Estimated by a model fitted to DFT

Formula, Symmetry, Case, Method, Result
4H-SiC, P63mc, Pd on Si's site next to interstitial F, ML-predicted HSE06, "complex binding energy (Fermi energy at mid-gap, > 0 is attractive) 0.3 eV"
wurtzite GaN, P6_3mc, defect pair of indium incorporated on the gallium sublattice and tungsten incorporated on the gallium sublattice, ML-estimated HSE06, "complex binding energy (In(Ga)^0 + W(Ga)^+ → (In(Ga)-W(Ga))^+, > 0 is attractive) 0.06 eV"
monoclinic HfO2, -, defect pair of indium incorporated on the hafnium sublattice and rhenium incorporated on the hafnium sublattice, ML-estimated HSE06, "complex binding energy (Fermi energy at mid-gap, > 0 is attractive) 0.3 eV"